Approximate values from a learned model for real and hypothetical materials (not calculations)

## interface of β-AlₓIn₁₋ₓGaO₃ (x = 0.75) with β-Al₁.₂₅In₀.₂₅Ga₀.₅O₃ grown on β-Al₀.₅In₀.₂₅Ga₁.₂₅O₃(010)
an ML model of a dielectric-dependent hybrid + SOC results
remark: this method failed a lab check
electron barrier from the first layer into the second: 0.23 eV